Output of a DFT surrogate for known or invented materials:

## KSrFeF6 (P212121), (010) surface
ML-r2SCAN+U results
valence band maximum below the vacuum level: 7.0 eV

## RuS2 (Pbca), (010) surface
ML-r2SCAN results
valence band maximum below the vacuum level: 5.1 eV

## O9 Rh2 Y4 (R3m, rhombohedral), (0001) slab
ML-r2SCAN results
valence band maximum below the vacuum level: 4.0 eV

## Cl8 Sb1 Tl1 (P-1, triclinic), (0 0 1) slab
ML-r2SCAN+rVV10 results
valence band maximum below the vacuum level: 8.3 eV

## Cd4 S3 Se1 (P-1, triclinic), (0 0 1) slab
ML-r2SCAN+rVV10 results
valence band maximum below the vacuum level: 6.1 eV

## Mo1 Te6 W2 (C2, monoclinic), (1 3 0) slab
ML-r2SCAN+rVV10 results
valence band maximum below the vacuum level: 4.8 eV

## Pb2AlTaO6 (Fm-3m), (210) surface
ML-r2SCAN results
valence band maximum below the vacuum level: 5.9 eV

## Al4 Cu1 O7 (Cmcm, orthorhombic), (1 1 0) slab
ML-r2SCAN+U+rVV10 results
valence band maximum below the vacuum level: 6.6 eV

## Ba5Nb4O15 (Aea2), (100) surface
ML-r2SCAN results
valence band maximum below the vacuum level: 4.7 eV

## O4 Rb2 Zn3 (C2/c, monoclinic), (1 1 0) slab
ML-r2SCAN results
valence band maximum below the vacuum level: 2.9 eV

## Cu2 O5 Zr1 (P2_1/c, monoclinic), (0 1 0) slab
ML-r2SCAN results
valence band maximum below the vacuum level: 6.8 eV

## Ba3 Br30 K20 Sr2 (Pmm2, orthorhombic), (1 1 2) slab
ML-r2SCAN+rVV10 results
valence band maximum below the vacuum level: 5.9 eV

## Ba5 Be1 Cd1 O12 Ra5 (P-6, hexagonal), (11-21) slab
ML-r2SCAN results
valence band maximum below the vacuum level: 2.8 eV

## BiPSe3 (R3c), (11-20) surface
ML-r2SCAN results
valence band maximum below the vacuum level: 5.5 eV

## Co1 Cr1 Li2 S4 (Cc, monoclinic), (0 0 1) slab
ML-r2SCAN results
valence band maximum below the vacuum level: 4.7 eV

## As2 Se1 Sr4 (I-42d, tetragonal), (1 1 4) slab
ML-r2SCAN+rVV10 results
valence band maximum below the vacuum level: 3.5 eV

## Al1 In1 O20 Ru4 Ti1 Y4 (P-1, triclinic), (0 0 1) slab
ML-r2SCAN results
valence band maximum below the vacuum level: 5.2 eV

## Fr6 O1 S6 Si2 (P2_1/c, monoclinic), (0 1 0) slab
ML-r2SCAN results
valence band maximum below the vacuum level: 3.4 eV

## Cu1 S8 Sc5 (P-3c1, trigonal), (0001) slab
ML-r2SCAN+rVV10 results
valence band maximum below the vacuum level: 5.9 eV

## Be1 O1 (F-43m, cubic), (1 1 0) slab
ML-r2SCAN+rVV10 results
valence band maximum below the vacuum level: 7.5 eV

## Ba2InTaS6 (P21/c), (010) surface
ML-r2SCAN+rVV10 results
valence band maximum below the vacuum level: 5.9 eV

## CaY2Ti4O12 (Cmme), (021) surface
ML-r2SCAN results
valence band maximum below the vacuum level: 6.6 eV

## inverse spinel NiFe2O4 (P4_122, tetragonal), (1 1 0) slab
ML-r2SCAN+U+rVV10 results
valence band maximum below the vacuum level: 5.5 eV

## Ge2 O6 Sc1 V1 (C2/c, monoclinic), (1 1 2) slab
ML-r2SCAN+U results
valence band maximum below the vacuum level: 5.5 eV

## CsFeO2 (I-42d), (100) surface
ML-r2SCAN results
valence band maximum below the vacuum level: 3.3 eV

## Rb2NiSe3 (Pnma), (101) surface
ML-r2SCAN+rVV10 results
valence band maximum below the vacuum level: 3.2 eV

## As1 Ba2 I1 (R-3m, rhombohedral), (0001) slab
ML-r2SCAN results
valence band maximum below the vacuum level: 4.6 eV

## Cr1 Cs1 O7 P2 (C2, monoclinic), (3 0 1) slab
ML-r2SCAN+U results
valence band maximum below the vacuum level: 5.8 eV

## Ga1 La1 O1 S2 (P4/nmm, tetragonal), (1 0 2) slab
ML-r2SCAN+rVV10 results
valence band maximum below the vacuum level: 5.4 eV

## O3 P1 Rb1 (Pmmn, orthorhombic), (1 0 0) slab
ML-r2SCAN+rVV10 results
valence band maximum below the vacuum level: 6.0 eV

## Cu3 Mg2 O6 Os1 (R-3c, rhombohedral), (11-20) slab
ML-r2SCAN results
valence band maximum below the vacuum level: 4.5 eV

## Al2 Ge1 O5 (P-1, triclinic), (1 1 0) slab
ML-r2SCAN+rVV10 results
valence band maximum below the vacuum level: 7.6 eV